Estimates from a network trained on simulations for possibly hypothetical materials

At the ML-hybrid DFT (HSE06) level, Sr<sub>2</sub>HS<sub>2</sub>F (P4/nmm) shows a predicted band gap of 3.26 eV.
At the ML-hybrid DFT (HSE06) level, BaAu<sub>4</sub>Al<sub>8</sub>Si (P4mm) shows a predicted band gap of 0.00 eV.
According to ML-hybrid DFT (HSE06), Ba3Th3Au6In8 (R3m) has a predicted band gap of 0.00 eV.
At the ML-hybrid DFT (HSE06) level, OsIn3 (P42/mnm) shows a predicted band gap of 0.75 eV.
At the ML-hybrid DFT (HSE06) level, Ba<sub>5</sub>P<sub>2</sub>OSe (I-43m) shows a predicted band gap of 1.70 eV.
At the ML-hybrid DFT (HSE06) level, SrCaPu<sub>3</sub>Se<sub>2</sub>O<sub>14</sub> (P1) shows a predicted band gap of 2.38 eV.
At the ML-hybrid DFT (HSE06) level, NbCuTe<sub>5</sub> (Cmcm) shows a predicted band gap of 0.00 eV.
At the ML-DD-RSH-CAM with spin-orbit coupling level, BiSc3Te6 (Fdd2) shows a predicted band gap of 0.74 eV.
At the ML-hybrid DFT (HSE06) level, KBi<sub>2</sub>AuS<sub>4</sub> (Cmc2<sub>1</sub>) shows a predicted band gap of 1.54 eV.
At the ML-hybrid DFT (HSE06) level, CsTlBr<sub>2</sub> (R-3m) shows a predicted band gap of 4.12 eV.
At the ML-hybrid DFT (HSE06) level, CsTl(SeO<sub>4</sub>)<sub>2</sub> (R-3) shows a predicted band gap of 3.89 eV.
According to ML-G0W0 with spin-orbit coupling, ThH11C12Br8 (Pmn21) has a predicted band gap of 4.97 eV.
According to ML-hybrid DFT (HSE06), Ba<sub>2</sub>SrB<sub>2</sub>S<sub>6</sub> (C2/m) has a predicted band gap of 2.99 eV.
At the ML-G0W0 with spin-orbit coupling level, Si<sub>2</sub>SnBi<sub>6</sub>S<sub>13</sub> (Cmcm) shows a predicted band gap of 1.12 eV.
According to ML-hybrid DFT (HSE06), Ce<sub>2</sub>TiO<sub>6</sub> (P-31m) has a predicted band gap of 3.50 eV.
According to ML-hybrid DFT (HSE06), NaSi<sub>3</sub>LaO<sub>8</sub> (P-1) has a predicted band gap of 6.74 eV.
According to ML-HSE06+D3, GdZnPO (R-3m) has a predicted band gap of 1.92 eV.
At the ML-hybrid DFT (HSE06) level, Ba<sub>4</sub>Sc<sub>8</sub>Bi<sub>3</sub>Te<sub>6</sub> (P31m) shows a predicted band gap of 0.00 eV.
According to ML-hybrid DFT (HSE06), LaRhSbO (P4/nmm) has a predicted band gap of 0.00 eV.
According to ML-hybrid DFT (HSE06), InGaSeS2 (R3m) has a predicted band gap of 1.91 eV.
At the ML-hybrid DFT (HSE06) level, Ca<sub>3</sub>Hf<sub>2</sub>O<sub>7</sub> (Cmcm) shows a predicted band gap of 5.51 eV.
According to ML-hybrid DFT (HSE06), GaPO<sub>4</sub> (Cc) has a predicted band gap of 6.61 eV.
According to ML-hybrid DFT (HSE06), LaYMgO4 (Cmcm) has a predicted band gap of 4.23 eV.
At the ML-hybrid DFT (HSE06) level, Zr<sub>2</sub>TeO<sub>7</sub> (P2<sub>1</sub>/c) shows a predicted band gap of 4.19 eV.
At the ML-HSE06+D3 level, TlFeBrClO<sub>6</sub> (R3m) shows a predicted band gap of 3.43 eV.
According to ML-hybrid DFT (HSE06), GeIrSe (P21) has a predicted band gap of 1.33 eV.
According to ML-hybrid DFT (HSE06), Nb<sub>4</sub>SnC<sub>2</sub>P (P-6m2) has a predicted band gap of 0.00 eV.
According to ML-hybrid DFT (HSE06), NaRbPd<sub>2</sub>H<sub>4</sub> (I-42m) has a predicted band gap of 0.32 eV.
At the ML-DD-r²SCANH with spin-orbit coupling level, Na<sub>2</sub>Cd<sub>2</sub>Ge<sub>5</sub>O<sub>13</sub> (P-43m) shows a predicted band gap of 5.57 eV.
According to ML-hybrid DFT (HSE06), Al<sub>2</sub>VTe<sub>4</sub> (R-3m) has a predicted band gap of 1.50 eV.
According to ML-DD-r²SCANH with spin-orbit coupling, InBaF5 (C2/c) has a predicted band gap of 10.41 eV.
According to ML-hybrid DFT (HSE06), BaPaBr<sub>6</sub> (C2/m) has a predicted band gap of 3.21 eV.